# Estimates from a network trained on simulations for real and hypothetical materials

Task: estimate the ML-DFT (r2SCAN) result for Be1 Ga1 Hf1 N3 (#9) (remark: without LO-TO splitting).
Answer: highest zone-center phonon 804 cm⁻¹

Q: What does ML-r²SCAN+rVV10 give for K1 S6 Sb1 (#14)?
A: The formation energy is -0.41 eV per atom.